{"compound": "monoclinic Li2TbYTe4", "space_group": "C2/m", "method": "ML-r²SCAN+SOC", "spin splitting ΔE_VB [meV]": 0.00}
{"compound": "Pb2(ScO3)I", "space_group": "P321", "method": "ML-r²SCAN", "predicted min. direct gap (incl. SOC) [eV]": 2.66}